Machine-learning estimates, not calculations

- orthorhombic ZrSi2(021) on a tetragonal Cu2CdSiTe4(110) substrate: estimated r²SCAN+rVV10 (remark: this method failed a lab check: work of separation) work of interfacial separation 1.06 J/m²
- cubic ScAl3(100) on a cubic BeTe(110) substrate: estimated r²SCAN+rVV10 (remark: this method failed a lab check: work of separation) work of interfacial separation 0.81 J/m²
- cubic YMg(100) on a cubic ZnTe(110) substrate: estimated r²SCAN+rVV10 (remark: this method failed a lab check: work of separation) work of interfacial separation 1.86 J/m²
- tetragonal Ta2B(001) on a hexagonal WSe2(0001) substrate: estimated r²SCAN+rVV10 (remark: this method failed a lab check: work of separation) work of interfacial separation 1.21 J/m²
- P63/mmc RhTe(10-10) on R-3m Ti5Al2C3(0001): estimated r²SCAN+rVV10 work of interfacial separation 3.39 J/m²
- cubic Au(100) on a cubic TiW(110) [bcc (110)] substrate: estimated r²SCAN+rVV10 work of interfacial separation 4.1 J/m²
- orthorhombic Y3Ge4(001) on a tetragonal TaRu(101) substrate: estimated r²SCAN+rVV10 work of interfacial separation 3 J/m²
- trigonal La2O3(0001) on an orthorhombic Cu2CdSiSe4(010) substrate: estimated r²SCAN+rVV10 work of interfacial separation 0.67 J/m²
- Cmcm ZrSi(001) on Pm-3m YPd3(111): estimated r²SCAN+rVV10 work of interfacial separation 3.01 J/m²
- tetragonal HfH2(101) on a tetragonal Si3Ge(210) [diamond structure (310)] substrate: estimated r²SCAN+rVV10 (remark: this method failed a lab check: work of separation) work of interfacial separation 2.06 J/m²
- tetragonal Cr5B3(112) on a rhombohedral RbLaO2(0001) substrate: estimated r²SCAN+rVV10 (remark: this method failed a lab check: work of separation) work of interfacial separation 0.8 J/m²
- Im-3m Cr(100) on Immm Ti3B4(001): estimated r²SCAN+rVV10 work of interfacial separation 3.3 J/m²
- cubic TiIr3(111) on a cubic Fe3Al(111) substrate: estimated r²SCAN+rVV10 work of interfacial separation 4.28 J/m²
- monoclinic Ni3Sn4(100) on a cubic LaH2(111) substrate: estimated r²SCAN+rVV10 work of interfacial separation 2.2 J/m²
- cubic ScPt3(111) on an orthorhombic TiGe2(010) substrate: estimated r²SCAN+rVV10 work of interfacial separation 3.3 J/m²
- Pmc21 AlGaN2(010) [wurtzite (10-10)] on Pnma Sr2Ge(100): estimated r²SCAN+rVV10 work of interfacial separation 1.54 J/m²
- cubic ThN(100) on a hexagonal BN(0001) substrate: estimated r²SCAN+rVV10 (remark: this method failed a lab check: work of separation) work of interfacial separation 0.7 J/m²
- orthorhombic TlI(111) on a tetragonal AgGaSe2(110) substrate: estimated r²SCAN+rVV10 work of interfacial separation 0.43 J/m²
- orthorhombic Ni3B(011) on a hexagonal NiSb(10-10) substrate: estimated r²SCAN+rVV10 work of interfacial separation 2.64 J/m²
- orthorhombic TaNi3(100) on a hexagonal Cr2AlC(10-10) substrate: estimated r²SCAN+rVV10 work of interfacial separation 2.78 J/m²
- hexagonal TaSi2(0001) on a cubic LaS(100) substrate: estimated r²SCAN+rVV10 work of interfacial separation 2.14 J/m²
- orthorhombic NiB(010) on an orthorhombic Fe3Al2Si4(001) substrate: estimated r²SCAN+rVV10 work of interfacial separation 3.69 J/m²
- rhombohedral Ti2O3(0001) on a tetragonal CrO2(101) substrate: estimated r²SCAN+rVV10 work of interfacial separation 3.52 J/m²
- orthorhombic Sr2Nb2O7(010) on a rhombohedral RbNdO2(10-14) substrate: estimated r²SCAN+rVV10 work of interfacial separation 1 J/m²
- cubic TaC(100) on a tetragonal YPO4(110) substrate: estimated r²SCAN+rVV10 (remark: this method failed a lab check: work of separation) work of interfacial separation 0.79 J/m²
- rhombohedral MnTiO3(0001) on a hexagonal CuI(0001)B substrate: estimated r²SCAN+rVV10 work of interfacial separation 0.47 J/m²
- P63/mmc Hf(0001) on P6/mmm YCu5(0001): estimated r²SCAN+rVV10 work of interfacial separation 3.65 J/m²
- cubic SrHg(100) on a cubic GaP(100) substrate: estimated r²SCAN+rVV10 (remark: this method failed a lab check: work of separation) work of interfacial separation 2.38 J/m²
- cubic PdAs2(110) on an orthorhombic NiFe2O4(100) [spinel (110)] substrate: estimated r²SCAN+rVV10 (remark: this method failed a lab check: work of separation) work of interfacial separation 1.44 J/m²
- cubic Pd(110) on a rhombohedral BiI3(01-12) substrate: estimated r²SCAN+rVV10 (remark: this method failed a lab check: work of separation) work of interfacial separation 1.86 J/m²
- cubic Al(110) on a cubic SrMnO3(110) substrate: estimated r²SCAN+rVV10 (remark: this method failed a lab check: work of separation) work of interfacial separation 2.9 J/m²
- cubic LiGa(111) on a cubic LaNi2(111) substrate: estimated r²SCAN+rVV10 work of interfacial separation 1.92 J/m²